Estimates from a network trained on simulations for materials that may not exist

ML-DFT (r2SCAN) gives a-HfO₂-ZrO₂-Sc₂O₃-Al₂O₃ (34.7 mol% ZrO₂, 13.8 mol% Sc₂O₃ and 6 mol% Al₂O₃, balance HfO₂) (remark: a learned potential made the glass) a static k value of 20.0.
ML-DFT (r2SCAN) gives amorphous Zr48Nb35Ba17 oxide (remark: a learned potential made the glass) a static k value of 20.4.
ML-DFT (r2SCAN) predicts that a-SiO₂-ZnO-ZrO₂ (21 mol% ZnO and 8 mol% ZrO₂, balance SiO₂) (remark: a learned potential made the glass) has a static k value of 5.79.
ML-DFT (r2SCAN) gives a-Te₅₆Sb₃₄Ge₁₀ (remark: a learned potential made the glass) a static k value of 41.6.
ML-DFT (r2SCAN) predicts that a-Si₀.₅₇Al₀.₂₈Y₀.₀₈B₀.₀₇O₁.₄₁N₀.₂₅ (remark: a learned potential made the glass) has a static k value of 6.53.
ML-DFT (r2SCAN) gives amorphous Si49Zn26Te21Nb4 oxide (remark: a learned potential made the glass) a static k value of 8.2.
ML-DFT (r2SCAN) predicts that a-Zn₀.₆₅Hf₀.₂₁W₀.₁Si₀.₀₄O₁.₂₂N₀.₁₅ (remark: a learned potential made the glass) has a static k value of 15.5.
ML-DFT (r2SCAN) predicts that a-SnO₂-HfO₂-Nb₂O₅ (45 mol% HfO₂ and 4.7 mol% Nb₂O₅, balance SnO₂) (remark: a learned potential made the glass) has a static k value of 16.7.
ML-DFT (r2SCAN) predicts that amorphous Al51Si26Ir12La11 oxide (remark: a learned potential made the glass) has a static k value of 9.3.
ML-DFT (r2SCAN) gives amorphous Y69B20Ni11 oxide (remark: a learned potential made the glass) a static k value of 16.0.
ML-DFT (r2SCAN) gives a-Nb₂O₅-HfO₂-Al₂O₃-Bi₂O₃ (35.9 mol% Nb₂O₅, 11.7 mol% Al₂O₃ and 8.6 mol% Bi₂O₃, balance HfO₂) (remark: a learned potential made the glass) a static k value of 19.5.
ML-DFT (r2SCAN) gives a-PbO-HfO₂-CaO (33 mol% HfO₂ and 29 mol% CaO, balance PbO) (remark: a learned potential made the glass) a static k value of 19.2.
ML-DFT (r2SCAN) gives amorphous Si72P20Ga8 oxide (remark: a learned potential made the glass) a static k value of 4.18.
ML-DFT (r2SCAN) predicts that amorphous Hf58Al42 oxynitride with 10% N (remark: a learned potential made the glass) has a static k value of 15.7.
ML-DFT (r2SCAN) gives amorphous Hf63Mo21Nb16 oxide (remark: a learned potential made the glass) a static k value of 18.0.
ML-DFT (r2SCAN) gives amorphous Zr46Al33La21 oxynitride with 15% N (remark: a learned potential made the glass) a static k value of 20.3.
ML-DFT (r2SCAN) gives amorphous Zn66Sn29Al5 oxide (remark: a learned potential made the glass) a static k value of 13.9.
ML-DFT (r2SCAN) gives a-Ga₂O₃-La₂O₃-Ta₂O₅ (39 mol% La₂O₃ and 6 mol% Ta₂O₅, balance Ga₂O₃) (remark: a learned potential made the glass) a static k value of 17.4.
ML-DFT (r2SCAN) predicts that a-As₇₅Se₁₉P₆ (remark: a learned potential made the glass) has a static k value of 15.3.
ML-DFT (r2SCAN) predicts that a-Nb₂O₅-TiO₂ (30.5 mol% TiO₂, balance Nb₂O₅) (remark: a learned potential made the glass) has a static k value of 25.6.
ML-DFT (r2SCAN) gives a-TiO₂-GeO₂-SiO₂-HfO₂ (30 mol% GeO₂, 19 mol% SiO₂ and 15 mol% HfO₂, balance TiO₂) (remark: a learned potential made the glass) a static k value of 11.3.
ML-DFT (r2SCAN) predicts that a-SiO₂-Ta₂O₅-GeO₂ (33.9 mol% GeO₂ and 21.2 mol% Ta₂O₅, balance SiO₂) (remark: a learned potential made the glass) has a static k value of 7.9.
ML-DFT (r2SCAN) predicts that a-SnO₂-In₂O₃-HfO₂ (22.7 mol% In₂O₃ and 16 mol% HfO₂, balance SnO₂) (remark: a learned potential made the glass) has a static k value of 15.9.
ML-DFT (r2SCAN) predicts that amorphous In78Ge22 oxide (remark: a learned potential made the glass) has a static k value of 14.6.
ML-DFT (r2SCAN) gives amorphous Ta85Cu15 oxynitride with 28% N (remark: a learned potential made the glass) a static k value of 22.8.
ML-DFT (r2SCAN) predicts that amorphous Zr55Ni23H17O5 at 2.303 g/cm³ (remark: a learned potential made the glass) has a static k value of 17.2.
ML-DFT (r2SCAN) predicts that a-La₂O₃-Al₂O₃-HfO₂-ZrO₂ (17.1 mol% HfO₂, 12 mol% Al₂O₃ and 12 mol% ZrO₂, balance La₂O₃) (remark: a learned potential made the glass) has a static k value of 23.5.
ML-DFT (r2SCAN) predicts that a-HfO₂-SiO₂ (43 mol% SiO₂, balance HfO₂) (remark: a learned potential made the glass) has a static k value of 10.5.
ML-DFT (r2SCAN) gives amorphous Ta82Sr10B8 oxide (remark: a learned potential made the glass) a static k value of 17.3.
ML-DFT (r2SCAN) predicts that amorphous Ta₂O₅-doped TiO₂ (11.1 mol% Ta₂O₅) (remark: a learned potential made the glass) has a static k value of 28.7.
ML-DFT (r2SCAN) gives a-In₂O₃-MgO-Al₂O₃ (34.7 mol% MgO and 12.4 mol% Al₂O₃, balance In₂O₃) (remark: a learned potential made the glass) a static k value of 13.9.
ML-DFT (r2SCAN) predicts that amorphous Si51Ni49 oxide (remark: a learned potential made the glass) has a static k value of 6.56.